Properties predicted by machine learning for real and hypothetical materials

At the ML-r²SCAN level, the (105) face of tetragonal MnPd4Au4 in #139 shows an E_surf of 1.34 J/m^2. At the ML-r²SCAN level, the (103) face of tetragonal GdPd2Sn2 in #139 shows an E_surf of 0.85 J/m^2.